# Properties predicted by machine learning for materials that may not exist

At the ML-r²SCAN level, Ta₈Ga₂Si₇N (P4/mmm, No. 123) shows a bulk modulus of 206 GPa.